hexagonal Y2Sn3Bi3 in No. 189 by ML-r2SCAN+rVV10 => free-carrier plasma frequency 3.94 eV
hexagonal MoCuGa in No. 189 by ML-r2SCAN => free-carrier plasma frequency 2.36 eV
tetragonal TaCuMnRu in No. 99 by ML-r2SCAN => free-carrier plasma frequency 3.04 eV
tetragonal AlAs4 in No. 139 by ML-r2SCAN => free-carrier plasma frequency 6.17 eV
cubic Ti7MnC8 in No. 225 by ML-r2SCAN => free-carrier plasma frequency 3.50 eV
Co2PdSe4 in C2/m by ML-r2SCAN => free-carrier plasma frequency 3.15 eV
ZrAl3FeCu9Pt6 in P1 by ML-r2SCAN => free-carrier plasma frequency 3.20 eV
tetragonal Ta2MnCoRh2Al2 in No. 129 by ML-r2SCAN => free-carrier plasma frequency 2.87 eV
tetragonal La2Pt3Ni4Zn in No. 115 by ML-r2SCAN => free-carrier plasma frequency 2.86 eV
orthorhombic Ca2Pt3Sn5 in No. 36 by ML-r2SCAN => free-carrier plasma frequency 3.37 eV
La3Ni2Cu2Mn4 in Immm by ML-r2SCAN => free-carrier plasma frequency 2.11 eV
Ta8NbMo2 in C2/m by ML-r2SCAN => free-carrier plasma frequency 5.78 eV
orthorhombic PdCu2Si3 in No. 26 by ML-r2SCAN => free-carrier plasma frequency 5.15 eV
monoclinic Mg7Zr3Ag6P2Ir4 in No. 5 by ML-r2SCAN => free-carrier plasma frequency 2.83 eV
orthorhombic Co2Ni5Pt in No. 55 by ML-r2SCAN => free-carrier plasma frequency 5.69 eV
rhombohedral K3Be2F8 in No. 166 by ML-r2SCAN => free-carrier plasma frequency 0.66 eV